Estimated by a model fitted to DFT

Compound; Functional; Remark; Result
rhombohedral Ti2O3(0001)/hexagonal Ru(0001) interface; estimated r2SCAN+rVV10; -; work of separation (WoS) 2.86 J m⁻²
orthorhombic Pt2Ge3(201)/cubic RhSi(100) interface; estimated r2SCAN+rVV10; -; work of separation (WoS) 2.25 J m⁻²
orthorhombic Pd3S(110)/CsCl-type TmTl(111) interface; estimated r2SCAN+rVV10; -; work of separation (WoS) 3.67 J m⁻²
L21 Co2FeAl(111)/antifluorite Mg2Si(111) interface; estimated r2SCAN+rVV10; this method failed a lab check: work of separation; work of separation (WoS) 2.69 J m⁻²
CrB-type TaB(001)/monoclinic Zn2V2O7(021) interface; estimated r2SCAN+rVV10; this method failed a lab check: work of separation; work of separation (WoS) 2.86 J m⁻²
cubic NbC(100)/rutile CoF2(110) interface; estimated r2SCAN+rVV10; this method failed a lab check: work of separation; work of separation (WoS) 1.32 J m⁻²
hexagonal Ti2InN(0001)/bcc V(110) interface; estimated r2SCAN+rVV10; -; work of separation (WoS) 5.12 J m⁻²
cubic TiRu(110)/tetragonal Ta2Si(211) interface; estimated r2SCAN+rVV10; -; work of separation (WoS) 4.85 J m⁻²
orthorhombic Fe3Al2Si4(001)/tetragonal NbPd3(112) interface; estimated r2SCAN+rVV10; -; work of separation (WoS) 3.81 J m⁻²
rhombohedral Al2O3(01-12)/orthorhombic CrSBr(001) interface; estimated r2SCAN+rVV10; -; work of separation (WoS) 0.37 J m⁻²
pyrochlore Bi2Ir2O7(111)/cubic NiAl(111) interface; estimated r2SCAN+rVV10; -; work of separation (WoS) 3.12 J m⁻²
Im-3m Fe(110) on Fdd2 Y3Ge5(001); estimated r2SCAN+rVV10; -; work of separation (WoS) 2.88 J m⁻²
orthorhombic W2C(101)/hexagonal HfB2(10-11) interface; estimated r2SCAN+rVV10; -; work of separation (WoS) 4.57 J m⁻²
Pbcn Mo2C(101) on I4/mcm Ta2B(101); estimated r2SCAN+rVV10; -; work of separation (WoS) 4.88 J m⁻²
P4/nmm CuMnAs(100) on P63/mmc Mg(0001); estimated r2SCAN+rVV10; -; work of separation (WoS) 1.69 J m⁻²
Im-3m Li(100) on C2/m Nb6C5(11-1); estimated r2SCAN+rVV10; -; work of separation (WoS) 2.54 J m⁻²
monoclinic CoGe(110)/fcc Pd(111) interface; estimated r2SCAN+rVV10; -; work of separation (WoS) 3.7 J m⁻²
CsCl-type TmTl(111)/hexagonal CdSe(0001)A interface; estimated r2SCAN+rVV10; this method failed a lab check: work of separation; work of separation (WoS) 1.78 J m⁻²
orthorhombic GeS(001)/cubic CsBr(110) interface; estimated r2SCAN+rVV10; -; work of separation (WoS) 0.25 J m⁻²
AlB2-type ThNi2(0001)/orthorhombic W2C(101) interface; estimated r2SCAN+rVV10; -; work of separation (WoS) 4.75 J m⁻²
hexagonal TiSe(10-10)/delafossite PtCoO2(0001) interface; estimated r2SCAN+rVV10; -; work of separation (WoS) 4.26 J m⁻²
cubic GaN(110)/chalcopyrite AgAlTe2(101) interface; estimated r2SCAN+rVV10; -; work of separation (WoS) 0.86 J m⁻²
tetragonal BaNb7O9(001)/cubic NdB6(111) interface; estimated r2SCAN+rVV10; -; work of separation (WoS) 1.06 J m⁻²
rhombohedral TlBiTe2(0001)/monoclinic GaTe(20-1) interface; estimated r2SCAN+rVV10; -; work of separation (WoS) 0.19 J m⁻²
orthorhombic Ru5Si3(010)/tetragonal Cu2HgGeS4(001) interface; estimated r2SCAN+rVV10; this method failed a lab check: work of separation; work of separation (WoS) 1.58 J m⁻²
I4/mcm Co2B(110) on Fm-3m Ir(110); estimated r2SCAN+rVV10; -; work of separation (WoS) 4.97 J m⁻²
cubic Ge(110)/tetragonal Sm2O2Te(103) interface; estimated r2SCAN+rVV10; -; work of separation (WoS) 0.95 J m⁻²
CaFe2O4-type SrIn2O4(100)/trigonal SnSe2(0001) interface; estimated r2SCAN+rVV10; -; work of separation (WoS) 0.38 J m⁻²
monoclinic Pt3Si(10-1)/orthorhombic Pd3B(001) interface; estimated r2SCAN+rVV10; -; work of separation (WoS) 3.62 J m⁻²
α-Pa(110)/bcc Nb(110) interface; estimated r2SCAN+rVV10; -; work of separation (WoS) 3.73 J m⁻²
film of Ti(0001) on B-terminated rhenium diboride-structured ReB2(0001); estimated r2SCAN+rVV10; this method has passed no lab check, and failed one on pairs that react; interfacial cleavage energy 7.3 J m⁻²
film of CoAl(110) on Sr-terminated orthorhombic perovskite-structured SrHfO3(010); estimated r2SCAN+rVV10; this method failed a lab check: a work of adhesion's change between two substrates; interfacial cleavage energy 0.95 J m⁻²